Rough figures, taken from calculations and perturbed at random.

Our approximate PBE0 estimate of the ε(2+/0) − E_v for La on Hf's site next to La on Hf's site in HfZrO4 (Pc, an ordered alloy) (remark: the host may rearrange around La_Hf–La_Hf(+2); the host may rearrange around La_Hf–La_Hf(0); La_Hf–La_Hf can rearrange into a lower defect) is 0.8 eV.
Note that the approximate r2SCAN+rVV10 with HSE06 band edges Schottky barrier height for holes for monolayer phosphorene on Tl(10-10) (remark: this method failed a lab check: a barrier's change between two contacts, against spectra) is about 1.04 eV.
Approximate DFT-r2SCAN | Pb_Ge or Pb_Si at the Si0.5Ge0.5/Si(001) interface (0.84 x 10^14 cm^-2) (remark: the alloy is an ordered stand-in) | shift in band alignment of Si0.5Ge0.5 with respect to silicon | 0.00 eV
In this work, the metastable E_c − ε(1-/2-) for a defect pair of magnesium substituting for titanium and aluminum substituting for titanium (Mg_Ti–Al_Ti) in anatase TiO2 at the approximate DFT-HSE06 level is 2.4 eV.
[approximate r2SCAN+rVV10 with HSE06 band edges] The Schottky barrier height for holes for NdTe(100) on top of Ag2MoO4(110) (remark: this method failed a lab check: a barrier's change between two metals on one substrate; 4f levels left out) is 2.66 eV.
Our approximate r2SCAN+rVV10 with HSE06 band edges estimate of the CBO (Ca2SnO4 − Ag2GeO3) for Ca2SnO4(101) on top of Ag2GeO3(001) is about 2.43 eV.
The VBO (SnS2 − GeBi2Te4) for the 2D heterostructure GeBi2Te4/SnS2 (remark: this method failed a lab check: barrier for holes), according to approximate r2SCAN+rVV10 with HSE06 band edges, is about -2.11 eV.
This section concerns a Rh(001) coating on Sr-terminated SrZrO3(101) (orthorhombic perovskite type), whose Schottky barrier height for electrons in approximate r2SCAN+rVV10 with HSE06 band edges is about 1.8 eV.
Next is magnesium substituting for silicon (Mg_Si) in 4H-SiC, where approximate DFT-HSE06 puts the acceptor ionization energy (0/1-) at 1.1 eV.
Note that the approximate DFT-r2SCAN ε(2+/1+) − E_v for S on O's site next to interstitial O in α-quartz SiO2 (P3221) (remark: S_O–O_i(+2) has rearranged away from the named sites; the host may rearrange around S_O–O_i(+2)) is -0.3 eV.
System: KNb0.5Sb0.5O3/BaTiO3 on SrTiO3(001); functional: approximate dielectric-dependent hybrid + spin-orbit coupling; VBO (KNb0.5Sb0.5O3 − BaTiO3): -1.0 eV.
